Task: estimate the ML-r2SCAN+rVV10 with HSE06 band edges result for P63mc CdS(10-10) on Fm-3m CaS(100), fit 2.
Answer: valence-band edge of CdS above that of CaS 0.12 eV